Estimates, from a fitted model

# ML-estimated Debye temperature Θ_D [kelvins]
Hf3Sb, 184
GeHfIr, 288
Ge3Y, 326
AuFe2Mn, 309
Ag4LuTe, 173
AlCaHg, 243
C3NdSb7 [R-3c], 203
In6Lu4Ru7, 241
Co0.2Ni0.8 [Fm-3m], 461
NiS1.64Se0.36, 384
CdCe4HfOs, 158
Hg3IrSi, 172
Ti0.8Os0.2, 383
Eu1.98Dy0.02Ir2O7, 375
Al4CuGa2S10, 384
LuSnPd [P-62m], 247